Estimates for ideal, clean interfaces

Within ML-predicted r2SCAN+rVV10, zinc aluminum telluride (100) covered by uranium trioxide (100) is found to have a W_sep of 0.73 J/m2.
I4/mmm TiH2(101) on Pn-3m SiC2N4(111) was studied in ML-predicted r2SCAN+rVV10 (remark: this method failed a lab check: work of separation), where its W_sep equals 1.24 J/m2.
Within ML-predicted r2SCAN+rVV10, Pm-3m Ti3InN(111) on I4/mcm Nb5Si3(101) is found to have a W_sep of 3.9 J/m2.
VNi3(101) covered by ytterbium disilicide (10-11) was studied in ML-predicted r2SCAN+rVV10, where its W_sep equals 3.84 J/m2.
Ti6O(10-10) covered by VRh3(111) was studied in ML-predicted r2SCAN+rVV10, where its W_sep equals 4.79 J/m2.
Within ML-predicted r2SCAN+rVV10, iron(II) fluoride (001) covered by sodium iodide (100) is found to have a W_sep of 0.92 J/m2.
Within ML-predicted r2SCAN+rVV10, niobium digermanide (10-10) covered by PtSb(10-10) is found to have a W_sep of 1.68 J/m2.
carbon(111) (diamond structure) with a platinum(001) overlayer was studied in ML-predicted r2SCAN+rVV10 (remark: this method failed its lab check), where its W_sep equals 2.27 J/m2.
R-3m PdCoO2(01-12) on C2/c ZnSiO3(110) was studied in ML-predicted r2SCAN+rVV10 (remark: this method failed a lab check: work of separation), where its W_sep equals 0.99 J/m2.
F-43m GaAs(110) on Pnma CaTiO3(010) was studied in ML-predicted r2SCAN+rVV10, where its W_sep equals 0.48 J/m2.
Ti5Si4(101) covered by lanthanum bismuthide (100) was studied in ML-predicted r2SCAN+rVV10, where its W_sep equals 1.62 J/m2.
Fd-3m YPt2(110) on Fm-3m CeO2(110) was studied in ML-predicted r2SCAN+rVV10 (remark: this method failed a lab check: work of separation), where its W_sep equals 2.45 J/m2.
AuZn(110) covered by niobium diboride (10-11) was studied in ML-predicted r2SCAN+rVV10, where its W_sep equals 2.44 J/m2.
R-3m Ti8C5(0001) on Pnma IrSi(010) was studied in ML-predicted r2SCAN+rVV10, where its W_sep equals 4.96 J/m2.
iridium(111) covered by scandium trialuminide (100) was studied in ML-predicted r2SCAN+rVV10, where its W_sep equals 5.1 J/m2.
potassium triselenide (010) covered by tetrapalladium sulfide (100) was studied in ML-predicted r2SCAN+rVV10 (remark: this method failed a lab check: work of separation), where its W_sep equals 1.89 J/m2.
Within ML-predicted r2SCAN+rVV10, CuAu3(100) covered by Nb2AlC(0001) is found to have a W_sep of 4.28 J/m2.
Within ML-predicted r2SCAN+rVV10, I4/mmm VNi3(101) on I-4 Ni3P(101) is found to have a W_sep of 4.73 J/m2.
Within ML-predicted r2SCAN+rVV10, RbErS2(0001) covered by scandium diboride (0001) (remark: this method failed a lab check: work of separation) is found to have a W_sep of 0.57 J/m2.
Within ML-predicted r2SCAN+rVV10, InGaN2(010) [wurtzite (10-10)] covered by ruthenium(0001) (remark: this method failed a lab check: work of separation) is found to have a W_sep of 2.59 J/m2.
Within ML-predicted r2SCAN+rVV10, V3B2(110) covered by tin(110) is found to have a W_sep of 3.39 J/m2.
Within ML-predicted r2SCAN+rVV10, I4/mcm Mo5Si3(100) on Pm-3m SmRh(100) is found to have a W_sep of 4.52 J/m2.
Within ML-predicted r2SCAN+rVV10, lanthanum stannate (100) covered by tetrapalladium sulfide (001) (remark: this method failed a lab check: work of separation) is found to have a W_sep of 2.01 J/m2.
Within ML-predicted r2SCAN+rVV10, diplatinum silicide (101) covered by niobium disilicide (0001) is found to have a W_sep of 3.46 J/m2.
cesium bromide (100) covered by YGe3(010) was studied in ML-predicted r2SCAN+rVV10 (remark: this method failed a lab check: work of separation), where its W_sep equals 0.57 J/m2.
Within ML-predicted r2SCAN+rVV10, indium phosphate (010) covered by PtSn(10-10) (remark: this method failed a lab check: work of separation) is found to have a W_sep of 0.85 J/m2.
dititanium nitride (210) covered by LaZn5(0001) was studied in ML-predicted r2SCAN+rVV10, where its W_sep equals 2.96 J/m2.
yttrium hexaboride (111) covered by ThRh3(111) was studied in ML-predicted r2SCAN+rVV10, where its W_sep equals 4.48 J/m2.
P21/c NdSe2(100) on R-3m RbNdSe2(10-11) was studied in ML-predicted r2SCAN+rVV10, where its W_sep equals 0.42 J/m2.
IrGe4(0001) covered by tantalum ditelluride (20-1) was studied in ML-predicted r2SCAN+rVV10, where its W_sep equals 1.01 J/m2.
Pnma Cr3C2(001) on P63/mmc Ru(0001) was studied in ML-predicted r2SCAN+rVV10, where its W_sep equals 5.28 J/m2.
Within ML-predicted r2SCAN+rVV10, Pt2Ge3(201) covered by Ta3Al2C(100) is found to have a W_sep of 3.35 J/m2.